Estimates, from a fitted model

The room-temperature ML-estimated heat of formation of EuLiF₄ [P6̄] comes to -3.82 eV per atom.

Table 1. Selected properties of TiNbAlN. ML-estimated compression modulus: 200 GPa

Bear in mind that Te1.95Ga0.15Nd0.85 has an ML-estimated characteristic Debye temperature of 190 kelvins.

TeGe₀.₄₉Pb₀.₅₁ has an ML-estimated band gap E_g of 0.50 eV at room temperature.